Machine-learning estimates for possibly hypothetical materials (not simulated directly).

[ML-r2SCAN shifted to the HSE06 gap] La2TiO5 (Cmc2_1, no. 36): birefringence Δn at long wavelengths = 0.04
[ML-r²SCAN] SrCa6O(AsO4)4 (R-3m, no. 166): ab-plane hole mass = 12 m₀
[ML-r2SCAN+rVV10] BaTi3Sn3W2O18 (C2/m, no. 12): C11 = 258 GPa
[ML-r²SCAN] Mn2RhSc (R3m, no. 160): volume-normalised absorption cross-section of a small spherical particle in water over 700–1350 nm = 4.7 μm²/μm³
[ML-r2SCAN+U] rubidium tetratitanate (Rb2Ti4O9) (C2/m, no. 12): strongest infrared line wavenumber = 405 cm^-1
[ML-r2SCAN+rVV10 with HSE06 band edges] GeAsSe (C2/m, no. 12), B incorporated on the Se sublattice, under the most favorable growth conditions for the defect (remark: further charges may be stable): defect formation energy of the 0 charge state for EF at the valence band edge = 2.5 eV
[ML-r2SCAN+rVV10 and r2SCAN] HgCdS2 (P-4m2, no. 115): C13 = 59 GPa
[ML-r2SCAN+rVV10 with HSE06 band edges] GdVO4(110) [I4_1/amd] on top of CuGaS2(110) [I-42d] (remark: 4f levels left out): barrier height for electrons going from CuGaS2 to GdVO4 = -1.0 eV
[ML-r2SCAN+rVV10] InAl3Te6 (P31), (10-10) surface: ESS − EV (filled surface states) = 0.21 eV
[ML-r²SCAN] Lu3AuIn3Si2 (P-62m, no. 189): cohesive energy including spin-orbit coupling = 4.2 eV atom⁻¹
[ML-r²SCAN] YMoP2PtRh (Cm): lowest principal unscreened plasma frequency = 2.2 eV
[ML-r²SCAN] Ti2Si2CN (Pnma, no. 62): isochoric specific heat capacity (298 K) = 0.62 J/g·K